Pd₂Al₃ (P3̄m1, no. 164) by ML-DFT (r2SCAN) -> reflectance (λ = 550 nm) 45.9 %